Estimates only: a machine-learned model predicted what each named method would give, and no value below is a calculation or measurement. Some random noise has been added.

If you need the pairing energy (isolated neutral defects minus neutral pair, positive if bound) for an extra B atom between lattice sites adjacent to the Zr_Si substitutional defect in silicon, estimated HSE06 gives about 3.8 eV.
Going by estimated HSE06, the binding energy (neutral pair relative to its separate neutral parts, positive if bound) for a defect pair in germanium with substitutional F on the Ge site next to a substitutional B atom should be about 0.45 eV.
Note that the estimated HSE06 complex binding energy (sum of the two neutral formation energies minus that of the neutral pair) for substitutional Ti on the Ge site adjacent to one Cu atom in place of a host Ge atom in germanium is 0.9 eV.
Q: What is the estimated HSE06 incremental binding energy (separate cluster and interstitial minus the combined complex, all neutral) for interstitial Ta bound to the vacancy-centred GaV cluster in germanium? A: about 2.89 eV.
We report the estimated HSE06 defect-pair binding energy for the nearest-neighbour configuration of the Pt_Si substitutional defect and substitutional C on the Si site in silicon (remark: all defects neutral) as about 0.3 eV.
The estimated HSE06 capture energy (drop in energy on adding one neutral interstitial to the neutral cluster) for the Ag interstitial held at the In4V complex in silicon is 1.98 eV.
We report the estimated HSE06 complex binding energy (sum of the two neutral formation energies minus that of the neutral pair) for the Cl interstitial adjacent to the Sc_i defect in Si (Fd-3m) as 1.15 eV.
The entry for a defect pair in silicon with an extra Na atom between lattice sites next to the F_i defect records the estimated HSE06 neutral-pair binding energy as 1.1 eV.
The estimated HSE06 result for the total complex binding energy (summed formation energies of the neutral constituents minus that of the neutral cluster) of a cluster of one Zn and one Bi substituted next to a vacancy in silicon is 4.1 eV.
For the defect-pair binding energy for Re occupying one Ge site paired with Si substituting for Ge at nearest-neighbour distance in germanium (remark: all defects neutral), the estimated HSE06 value is 0.2 eV.
The neutral complex binding energy obtained with estimated HSE06 for a pair of adjacent defects in Ge (Fd-3m) comprising Bi on the Ge sublattice and a single Br atom replacing Ge is 1.7 eV.
For the first-neighbour pair formed by the As-on-Si substitution and the Li_Si substitutional defect in SiGe, ordered as zinc blende (the real alloy is random), estimated HSE06 gives the association energy (energy released on pairing, with all species neutral) as 1.46 eV.
For a cluster of four Ge substituted next to a vacancy in silicon with an extra Mn atom between lattice sites attached, the estimated HSE06 interstitial binding energy (relative to the existing neutral cluster and a distant neutral interstitial, positive if bound) is about 3.2 eV.
For interstitial Fe and one Sc atom in place of a host Ge atom on neighbouring sites in SiGe, estimated HSE06 gives the association energy (energy released on pairing, with all species neutral) as about 2.3 eV.
